Estimated by a model fitted to DFT

| crystal | symmetry | case | theory | remark | result |
|---|---|---|---|---|---|
| Si2N2O | Cmc21 | nearest-neighbour configuration of Mo at a site normally held by Si and a vacancy on the O sublattice | ML-predicted HSE06 | shallow levels aren't counted | transition level above valence band (+1/0) 2.7 eV |
| 4H-SiC | - | B on C's site next to Zn on Si's site | surrogate HSE06 | shallow levels aren't counted | location of ε(-2/-3) above the valence band edge 2.82 eV |
| sapphire (Al2O3) | - | Li_Al-Te_O pair | estimated HSE06 | shallow levels aren't counted | ε(+2/0) − E_V 2.15 eV |
| monoclinic HfO2 | - | Lu on Hf's site next to N on O's site | estimated HSE06 | shallow levels aren't counted | +1/-2 level relative to the VBM 2.08 eV |